Rough figures, taken from calculations and perturbed at random

formula	system	functional	(1−/2−) defect level above the top of the valence band [eV]
monoclinic hafnium(IV) oxide	substitutional Sr on the Hf site complexed with substitutional Ta on the Hf site (Sr_Hf–Ta_Hf)	approximate HSE06 hybrid DFT	5.07